A fitted model's guesses for possibly hypothetical materials.

Within ML-r²SCAN+rVV10, Pm-3m TmMg(110) on P21/c SrNb2O6(010) (remark: this method failed a lab check) is found to have a work of separation per unit area of 2.37 J/m². Within ML-r2SCAN meta-GGA, Rb4MgF6 (space group R-3c) is found to have a heat of formation of -3.17 eV/atom. A (100) slab of KCaSb (space group F-43m) was studied in ML-r2SCAN meta-GGA, where its E_surf equals 0.42 J/m². Within ML-r2SCAN meta-GGA, Ir/Nd site exchange in Nd3IrC4 (space group Immm) (charge: 0) is found to have an antisite pair formation energy (nearby sites) of 5.36 eV. Within ML-r2SCAN meta-GGA, a (0001) slab of BaCa(SO4)2 (space group P-3m1) is found to have an E_surf of 0.55 J/m². Ca2CuVO6 (space group P2_1/m) was studied in ML-r²SCAN+U, where its effective mass (holes) equals 2.34 m0. The V_Se defect in YSbSe3 (space group Pnma) was studied in ML-DD-RSH-CAM (remark: further charges may be stable), where its acceptor ionization energy (0/-) equals 1.28 eV. The Nb_Si defect in BeSiAsP (space group Cc) was studied in ML-HSE06 hybrid DFT (remark: further charges may be stable), where its charge-state transition level (+/0) referenced to the VBM equals 0.38 eV. Within ML-r²SCAN+rVV10, Mg8Cd16Zn7CoSe32 (space group I-4) is found to have a K0 of 56 GPa. a film of rhombohedral SnSb2Te4 (0001) on monoclinic ScAl3N4 (010) [wurtzite (11-20)] was studied in ML-r²SCAN+rVV10 with HSE06 band edges, where its valence band offset Ev(SnSb2Te4) − Ev(ScAl3N4) equals 1.40 eV. Within ML-HSE06 hybrid DFT, the In_Sn defect in Cu2CdSnTeSe3 (space group Cm) (remark: further charges may be stable) is found to have an acceptor ionization energy (0/-) of 0.03 eV. The Er_i defect in Y2Er4Cu3O12 (space group Fd-3m) was studied in ML-r²SCAN+rVV10 with HSE06 band edges (remark: further charges may be stable; 4f levels left out), where its charge-state transition level (+/0) referenced to the VBM equals 2.59 eV.